Estimated by a model fitted to DFT

* Im-3m Fe(100) on Fm-3m Cu(110): ML-estimated r2SCAN+rVV10 interfacial work of separation 3.3 J/m^2
* Pm-3m NbRh3(111) on Fm-3m ScB12(111): ML-estimated r2SCAN+rVV10 interfacial work of separation 5.7 J/m^2
* P6₃/mmc Lu(0001) on Pm3̄m LiTl(100): ML-estimated r2SCAN+rVV10 interfacial work of separation 2.1 J/m^2
* P6₃/mmc Na₃As(0001) on P6₃mc CdSe(0001)A: ML-estimated r2SCAN+rVV10 interfacial work of separation 0.8 J/m^2
* P4/mcc TaTe₄(100) on P4/mbm Nb₃Si₂(100): ML-estimated r2SCAN+rVV10 interfacial work of separation 2.2 J/m^2
* Im-3m W(110) on Pnma YScO3(001): ML-estimated r2SCAN+rVV10 (remark: this method failed a lab check: work of separation) interfacial work of separation 2.4 J/m^2
* Pm-3m PrHg(111) on Pm-3m ScPt(111): ML-estimated r2SCAN+rVV10 interfacial work of separation 2.7 J/m^2
* P6₃/mmc Dy(0001) on P4₂/mnm MgF₂(100): ML-estimated r2SCAN+rVV10 (remark: this method failed a lab check: work of separation) interfacial work of separation 1 J/m^2